Output of a DFT surrogate for materials that may not exist (not calculations):

ML-r2SCAN+rVV10 run on amorphous Hf₅₁H₄₉ (mass density 2.391 g cm⁻³) (remark: a learned potential made the glass) finished: formation energy = -0.2 eV per atom
ML-r²SCAN run on kesterite-type CZTS finished: static dielectric constant = 12